ML-PBEsol+U predicts that monoclinic Ba5 Fe4 La2 O15 Sr1 (Cc) (remark: without LO-TO splitting) has an ω_max(Γ) of 690 cm^-1.
ML-HSE06 + spin-orbit coupling predicts that AlSb/In0.8125Ga0.1875P on GaAs(001) (remark: this method failed a lab check) has a conduction band step from AlSb to In0.8125Ga0.1875P of -0.05 eV.